Surrogate-model predictions

rutile-type iridium oxide (101) on a hexagonal La<sub>10</sub>Si<sub>8</sub>O<sub>3</sub>(10-10) substrate was studied in ML-r²SCAN+rVV10, where its ideal work of separation (W<sub>sep</sub>) equals 3.6 J/m2.
cubic zirconium nitride (100) on an orthorhombic Ti<sub>6</sub>Ge<sub>5</sub>(110) substrate was studied in ML-r²SCAN+rVV10, where its ideal work of separation (W<sub>sep</sub>) equals 2.2 J/m2.
Within ML-r²SCAN+rVV10, hexagonal ZrNi<sub>3</sub>(10-10) on an orthorhombic Cs<sub>2</sub>P<sub>3</sub>(111) substrate (remark: this method failed a lab check: work of separation) is found to have an ideal work of separation (W<sub>sep</sub>) of 1.51 J/m2.
Pm-3m Ti3InN(100) on I4/mcm Ta2Si(101) was studied in ML-r²SCAN+rVV10, where its ideal work of separation (W<sub>sep</sub>) equals 3.8 J/m2.
cubic scandium trialuminide (100) on a tetragonal BaNb<sub>7</sub>O<sub>9</sub>(001) substrate was studied in ML-r²SCAN+rVV10, where its ideal work of separation (W<sub>sep</sub>) equals 2.12 J/m2.
Within ML-r²SCAN+rVV10, tetragonal Sr<sub>4</sub>P<sub>2</sub>O(101) on a cubic indium antimonide (111)A substrate is found to have an ideal work of separation (W<sub>sep</sub>) of 1.18 J/m2.
Within ML-r²SCAN+rVV10, MgCu2-type HfMo<sub>2</sub>(110) on a polar orthorhombic zirconia(110) substrate (remark: this method failed a lab check: work of separation) is found to have an ideal work of separation (W<sub>sep</sub>) of 3.04 J/m2.
ζ-Fe2N-type divanadium carbide (110) on a rhombohedral diyttrium carbide (10-14) substrate was studied in ML-r²SCAN+rVV10, where its ideal work of separation (W<sub>sep</sub>) equals 3.01 J/m2.
delafossite PtCoO<sub>2</sub>(01-12) on a β-Co(100) substrate was studied in ML-r²SCAN+rVV10, where its ideal work of separation (W<sub>sep</sub>) equals 3.22 J/m2.
Within ML-r²SCAN+rVV10, rhombohedral KLaO<sub>2</sub>(10-14) on a cubic strontium oxide (100) substrate is found to have an ideal work of separation (W<sub>sep</sub>) of 1.3 J/m2.
Within ML-r²SCAN+rVV10, iron(110) bonded to tungsten monoboride (110) (remark: this method has passed no lab check, and failed one on pairs that react) is found to have a separation work of 4.28 J/m2.
Fddd TiSi2(010) on Pm-3m YZn(110) was studied in ML-r²SCAN+rVV10, where its ideal work of separation (W<sub>sep</sub>) equals 2.59 J/m2.
cubic tantalum carbide (100) on a cubic V<sub>3</sub>Sb(100) substrate was studied in ML-r²SCAN+rVV10, where its ideal work of separation (W<sub>sep</sub>) equals 2.91 J/m2.
I4/mcm Fe2B(101) on Cmcm LaRh(010) was studied in ML-r²SCAN+rVV10, where its ideal work of separation (W<sub>sep</sub>) equals 2.55 J/m2.
Within ML-r²SCAN+rVV10, orthorhombic copper germanium telluride (121) on a hexagonal technetium(0001) substrate is found to have an ideal work of separation (W<sub>sep</sub>) of 2.43 J/m2.
Within ML-r²SCAN+rVV10, NaCl-type potassium hydride (110) on an orthorhombic lanthanum lutetium oxide (100) substrate is found to have an ideal work of separation (W<sub>sep</sub>) of 0.78 J/m2.
Within ML-r²SCAN+rVV10, B2 NdZn(111) on a tetragonal Nb<sub>4</sub>O<sub>5</sub>(201) substrate is found to have an ideal work of separation (W<sub>sep</sub>) of 2.03 J/m2.
Within ML-r²SCAN+rVV10, P63/mmc Mg(10-10) on P-31m BaSb2O6(10-12) (remark: this method failed a lab check: work of separation) is found to have an ideal work of separation (W<sub>sep</sub>) of 2.27 J/m2.
Within ML-r²SCAN+rVV10, D019 trititanium aluminide (10-10) on a fcc copper(100) substrate is found to have an ideal work of separation (W<sub>sep</sub>) of 3.5 J/m2.
Pnnm Pd2B(010) on Fm-3m Co2MnSi(110) was studied in ML-r²SCAN+rVV10, where its ideal work of separation (W<sub>sep</sub>) equals 3.17 J/m2.
Within ML-r²SCAN+rVV10, P63/mmc Zn(10-10) on R-3m Bi(01-12) is found to have an ideal work of separation (W<sub>sep</sub>) of 0.94 J/m2.
Within ML-r²SCAN+rVV10, hexagonal tantalum disulfide (0001) on a tetragonal tungsten disilicide (101) substrate is found to have an ideal work of separation (W<sub>sep</sub>) of 1.08 J/m2.
Within ML-r²SCAN+rVV10, CsCl-type TbMg(111) on a CrSi2-type tantalum digermanide (10-11) substrate is found to have an ideal work of separation (W<sub>sep</sub>) of 2.82 J/m2.
NaCl-type thulium nitride (100) on a rhombohedral barium hexafluoronickelate(IV) (11-20) substrate was studied in ML-r²SCAN+rVV10, where its ideal work of separation (W<sub>sep</sub>) equals 1.9 J/m2.